Neural-network predictions for materials that may not exist:

With ML-r2SCAN meta-GGA, we obtain for a (110)-oriented Cu3MoN4 surface (Pmn2_1) (from the bulk band edges) an ionization energy of 5.27 eV.